Surrogate-model predictions

L21 Co2MnAl(111)/FeB-type ZrGe(001) interface by estimated r2SCAN+rVV10 -> ideal work of separation 3.95 J m⁻²
tetragonal Hf3Ge2(100)/zinc-blende BeTe(100) interface by estimated r2SCAN+rVV10 (remark: this method failed a lab check: work of separation) -> ideal work of separation 1.93 J m⁻²
Pnma FeB(001) on P-3m1 Ta2C(10-10) by estimated r2SCAN+rVV10 -> ideal work of separation 4.65 J m⁻²
hexagonal Ho(0001)/cubic TiW(110) [bcc (110)] interface by estimated r2SCAN+rVV10 -> ideal work of separation 3.31 J m⁻²
tetragonal Hf2Si(001)/orthorhombic Ru5Si3(010) interface by estimated r2SCAN+rVV10 -> ideal work of separation 4.79 J m⁻²
cubic Ar(110)/orthorhombic CaCl2(110) interface by estimated r2SCAN+rVV10 -> ideal work of separation 0.12 J m⁻²
trigonal Ni2In3(10-10)/δ-NbN(100) interface by estimated r2SCAN+rVV10 -> ideal work of separation 1.69 J m⁻²
fcc Th(110)/rhombohedral AgScO2(01-12) interface by estimated r2SCAN+rVV10 (remark: this method failed a lab check: work of separation) -> ideal work of separation 2.47 J m⁻²
cubic ScPt3(100)/cubic FeCo(110) interface by estimated r2SCAN+rVV10 -> ideal work of separation 3.98 J m⁻²
Pm-3m TiTc(111) on Pnma SnS(100) by estimated r2SCAN+rVV10 (remark: this method failed a lab check: work of separation) -> ideal work of separation 2.89 J m⁻²
AlB2-type YbSi2(10-11)/L-Mg2NF(101) interface by estimated r2SCAN+rVV10 (remark: this method failed a lab check: work of separation) -> ideal work of separation 1.17 J m⁻²
tetragonal Mo3B2(100)/orthorhombic ScAlN2(100) [wurtzite (11-20)] interface by estimated r2SCAN+rVV10 (remark: this method failed a lab check: work of separation) -> ideal work of separation 2.85 J m⁻²
P4/nmm BiOF(001) on I-42d ZnGeP2(100) by estimated r2SCAN+rVV10 -> ideal work of separation 0.61 J m⁻²
Ba(110)/C(0001) (graphite structure) by estimated r2SCAN+rVV10 (remark: this method failed its lab check) -> ideal work of separation 0.65 J m⁻²
monoclinic Ir4Si5(001)/orthorhombic PtGe(001) interface by estimated r2SCAN+rVV10 -> ideal work of separation 3.32 J m⁻²
wurtz-stannite Cu2HgSiSe4(010)/tetragonal SrTiN2(001) interface by estimated r2SCAN+rVV10 -> ideal work of separation 0.63 J m⁻²
δ-Ni2Si(100)/tetragonal CuAlSe2(101) interface by estimated r2SCAN+rVV10 (remark: this method failed a lab check: work of separation) -> ideal work of separation 1.65 J m⁻²
cubic HoTe(100)/orthorhombic Gd3GaO6(110) interface by estimated r2SCAN+rVV10 (remark: this method failed a lab check: work of separation) -> ideal work of separation 0.93 J m⁻²
rhombohedral Ni3Se2(10-11)/defect chalcopyrite ZnIn2Se4(100) interface by estimated r2SCAN+rVV10 (remark: this method failed a lab check: work of separation) -> ideal work of separation 0.62 J m⁻²
perovskite Ti3AlC(100)/monoclinic Ga2O3(100) interface by estimated r2SCAN+rVV10 (remark: this method failed a lab check: work of separation) -> ideal work of separation 2.59 J m⁻²
Fd-3m Co3O4(100) on F-43m VFeSb(100) by estimated r2SCAN+rVV10 -> ideal work of separation 3.87 J m⁻²
cubic FeCo(110)/trigonal AlPO4(0001) interface by estimated r2SCAN+rVV10 (remark: this method failed a lab check: work of separation) -> ideal work of separation 1.41 J m⁻²
fcc Cu(110)/half-Heusler LiZnP(110) interface by estimated r2SCAN+rVV10 (remark: this method failed a lab check: work of separation) -> ideal work of separation 1.71 J m⁻²
antifluorite K2Te(110)/rhombohedral KNdS2(10-14) interface by estimated r2SCAN+rVV10 -> ideal work of separation 0.35 J m⁻²